Note: every value here is a machine-learned estimate of the named method's result; none was calculated or measured. Some random noise has been added.

Within ML-estimated r2SCAN, the relaxed work of separation (impurity left on the energetically preferred surface) for the In(101)-on-VSi-ended V3Si(001) (A15 structure) interface carrying B at 3.7 atoms per nm² (remark: not checked against measurements) comes to about 1.64 J/m2.
The ML-estimated r2SCAN+rVV10 data give the work of adhesion (energy per area to part the interface into relaxed surfaces, leaving the impurity where the energy is lower) for the Ni(001)/X2 oxyorthosilicate-type Y2SiO5(001) interface with 6.2 atoms/nm² of H (remark: this method failed a lab check: a work of adhesion's change between two substrates) as 1.3 J/m2.
In the case of the interface between Ag(111) and wolframite-type InTaO4(010) containing 1.1e15 atoms/cm² of S (remark: not checked against measurements), the work of separation (relaxed separated slabs minus the joined interface, per unit area, with the impurity on its preferred side) from ML-estimated r2SCAN is 0.2 J/m².
In the ML-estimated r2SCAN description of Co(0001) in contact with α-cristobalite-type SiO2(101) across an interface containing Al at a coverage of 1/4 ML (remark: not checked against measurements), the work of adhesion (energy per area to part the interface into relaxed surfaces, leaving the impurity where the energy is lower) is 0.4 J/m2.
Question: For an interface holding F at a coverage of 2/3 ML between Nb(110) and Ta-ended CuAl2-type Ta2B(001) (remark: not checked against measurements), what is the impurity-modified work of separation in ML-estimated r2SCAN? Answer: about 1.4 J/m².
For Sn(100) on rock salt-type SrO(110) with 9.8 P atoms per square nanometre trapped beneath the film (remark: not checked against measurements), the separation energy per unit area (after relaxation, impurity kept on the side that minimizes the energy) expected from ML-estimated r2SCAN is 0.2 J/m2.
Here the relaxed separation work (lower of the values for leaving the impurity on the film or on the substrate) for Ru(0001) bonded to Al2SiO5(001) (andalusite structure) with an amount of N equivalent to 0.30 ML in between (remark: not checked against measurements) is given by ML-estimated r2SCAN as 0.62 J/m2.
The ML-estimated r2SCAN+rVV10 value of the relaxed work of separation (cost per unit area of detaching the film, with the impurity on the more favourable face) for the Ta(110)/ZrO2(101) (tetragonal zirconia structure) interface with O at an areal density of 7.3 nm^-2 (remark: this method failed a lab check: a work of adhesion's change between two substrates) is 1.6 J/m2.
Turning to the Cr(110)/TiSi-ended Ti5Si3(10-11) (Mn5Si3 structure) interface after the addition of 13.1 atoms/nm² of Cl (remark: this method has passed no lab check, and failed one on pairs that react), the ML-estimated r2SCAN+rVV10 relaxed separation energy per unit area amounts to about 1.8 J/m².
For the relaxed separation work for CuZn(110)/GaN(10-10) (wurtzite structure) with Cl at 5.1 atoms per nm² between film and substrate (remark: this method failed its lab check), the ML-estimated r2SCAN+rVV10 value is 0.58 J/m².
